Machine-learning estimates, not calculations

Si (elemental silicon), interstitial vanadium diffusion, q=-1 | ML-estimated r2SCAN | migration barrier: 1.35 eV
cubic Cu2O (dicopper oxide) (Pn-3m, No. 224), interstitial Ag diffusion, cuprite, q=+1 | estimated r2SCAN | migration barrier: 0.31 eV
3C-carborundum (F-43m, No. 216), substitutional B on the Si site neighboring substitutional Mo on the Si site | ML-estimated HSE06 | E_bind for B_Si^-1 + Mo_Si^+1 → (B_Si-Mo_Si)^0 (isolated defects minus complex): 0.69 eV
wurtzite BeO (P63mc), Se on O's site next to interstitial Co | surrogate HSE06 (remark: shallow levels aren't counted) | (-2/-3) triple acceptor level below the conduction band: 0.42 eV
monoclinic HfO2 (P21/c), Al on Hf's site next to interstitial Fe | estimated HSE06 | E_bind for Al_Hf^-1 + Fe_i^+2 → (Al_Hf-Fe_i)^+1 (isolated defects minus complex): 1.57 eV
α-aluminium oxide, substitutional Be on the Al site neighboring substitutional Sr on the Al site | ML-HSE06 | E_bind for E_F at the CBM (isolated defects minus complex): -0.09 eV
AlN (aluminium nitride), substitutional P on the Al site neighboring substitutional S on the N site | surrogate HSE06 | E_bind for neutral pair from neutral constituents (isolated defects minus complex): 1.96 eV
bixbyite indium sesquioxide, substitutional Mg on the In site neighboring an O interstitial | surrogate HSE06 | E_bind for E_F at midgap (isolated defects minus complex): 0.86 eV
zincblende Si0.5Ge0.5, substitutional Ga on the Si site neighboring substitutional Mg on the Ge site, ordered alloy | ML-HSE06 | E_bind for neutral pair from neutral constituents (isolated defects minus complex): 0.64 eV
monoclinic ordered Hf0.5Zr0.5O2 (Pc, No. 7), substitutional Cd on the Hf site neighboring substitutional Sr on the Zr site, ordered alloy | ML-predicted HSE06 (remark: shallow levels aren't counted) | (-2/-4) transition level above the valence band: 1.84 eV
monoclinic gallia, vacancy on the Ga sublattice neighboring a C interstitial defect | estimated HSE06 (remark: shallow levels aren't counted) | (+2/+1) double donor level above the valence band: 1.32 eV
beta-trisilicon tetranitride, substitutional Be on the Si site neighboring a vanadium interstitial defect | ML-estimated HSE06 | E_bind for Be_Si^-1 + vanadium_i^+2 → (Be_Si-vanadium_i)^+1 (isolated defects minus complex): 2.92 eV
tetragonal TiO2 (titania) (P4_2/mnm, No. 136), interstitial As diffusion, rutile, q=+1 | ML-predicted r2SCAN | migration barrier: 0.73 eV
zircon-type hafnium orthosilicate, substitutional Sb on the Si site neighboring substitutional Ti on the Si site | ML-estimated HSE06 (remark: shallow levels aren't counted) | (-2/-3) triple acceptor level below the conduction band: 0.44 eV
ZnTe (zinc telluride), interstitial Ga diffusion, q=+1 | estimated r2SCAN | migration barrier: 0.98 eV
monoclinic ZrO2 (P21/c), interstitial Cl next to interstitial N | estimated HSE06 | E_bind for neutral pair from neutral constituents (isolated defects minus complex): 1.07 eV